Source of all values: a machine-learned model estimating the named method's output, not calculations or measurements. Some random noise has been added.

For a layer of Ru(0001) on a substrate of rock salt-type NbC(001) with 10.0 atoms of fluorine per square nanometre sandwiched between them (remark: this method has passed no lab check, and failed one on pairs that react), the surrogate r²SCAN+rVV10 relaxed film-substrate work of separation is about 1.3 J m-2.
What does surrogate r2SCAN give for the segregation energy (final minus initial energy as the dopant leaves the semiconductor interior for the best interface site) of a substitutional arsenic atom at the Pd3Pb (relaxed from COD 1538795)/SiGe(100) interface (remark: an idealized interface)? -1.2 eV.
Our surrogate HSE06 estimate of the complex binding energy for neutral defects (positive = bound) for a defect pair of the indium vacancy and gold replacing gallium (VIn–AuGa) in CuAu-I ordered InGaAs<sub>2</sub> (P-4m2, No. 115, atomically ordered alloy) is about 0.03 eV.
Using surrogate HSE06, we find that the pairing energy for neutral pair from neutral constituents (> 0 is attractive) for a defect pair of a Hf interstitial and an Ag interstitial in 3C-SiC (F-43m) is 2.6 eV.
This section concerns the In(101)/FeB-type TiSi(001) interface after the addition of 2.5 atoms of chlorine per square nanometre (remark: not checked against measurements), whose relaxed interfacial work of separation in surrogate r2SCAN is 0.8 J m-2.
The predicted segregation energy (final minus initial energy as the dopant leaves the semiconductor interior for the best interface site) for an extra niobium atom between lattice sites at the junction of Mg and Si(111) (remark: an idealized interface), using surrogate r2SCAN, is -0.8 eV.
When S on a lattice site complexed with Si on a lattice site in diamond-cubic Ge is treated with surrogate HSE06, the binding energy (positive if they attract) (between neutral defects) is 0.2 eV.
For carbon substituting for Si sitting between the ScRh3 film and the Si(110) surface (remark: an idealized interface), the surrogate r2SCAN dopant segregation energy is about -1.3 eV.
If surrogate r2SCAN is used for calcium hexaboride-type LaB6(111) covered first with 12.8 atoms/nm² of manganese and then with Pb(001) (remark: not checked against measurements), the resulting relaxed separation energy per unit area is about 1.81 J m-2.
Surrogate HSE06 puts the Eb for neutral pair from neutral constituents (positive means attraction) for the Zr-Zn pair (Zr_i–Zn_Al) in theta-aluminum oxide at 6.8 eV.
Note that the surrogate HSE06 pair binding energy (energy cost of separating the pair) for neutral pair from neutral constituents for a vacancy of Ca next to Li on Ca's site in CaF2 (Fm-3m) is about -0.3 eV.
The value we adopt for the surrogate HSE06 binding energy (positive if they attract) (between neutral defects) of C(O)–P(Ge) in rutile GeO₂ (#136) is 2.07 eV.
With surrogate r²SCAN+rVV10, the impurity-modified work of separation for the Sb(0001)/Ta-terminated ε-Fe2N-type Ta2N(0001) interface after the addition of phosphorus impurities at 6.9e14 cm⁻² (remark: this method has passed no lab check, and failed one on pairs that react) is 0.7 J m-2.
In surrogate r²SCAN+rVV10, the relaxed separation work associated with In(101) bonded to rutile-type MgF2(110) with sulfur at 2.0 atoms per nm² in between (remark: this method failed a lab check: a work of adhesion's change between two substrates) is about 0.7 J m-2.
